In place of calculations or measurements, all entries below give a machine-learned model's estimate of what the named method would yield. Some random noise has been added.

According to ML-HSE06, the defect-defect binding energy for Ta substituting for In immediately neighbouring Si on the P sublattice in zinc-blende InP (remark: all defects neutral) equals about 1.28 eV.
We consider Se at a site normally held by O directly beside Ti substituting for Ga in Ga2O3 (C2/m), for which the ML-HSE06 pair stabilization energy (energy saved by combining two neutral defects into a neutral complex) is about -0.7 eV.
The entry for zinc-blende CdTe containing an interstitial Fe atom and one Ag atom in an interstitial position as nearest neighbours (remark: all defects neutral) records the ML-HSE06 pair binding energy as 0.9 eV.
Based on ML-HSE06, the pair binding energy (energy of the isolated neutral defects minus that of the neutral pair) for Sc at an interstitial site and an interstitial Mn atom in adjacent positions in the Y2O3 lattice is estimated at 0.2 eV.
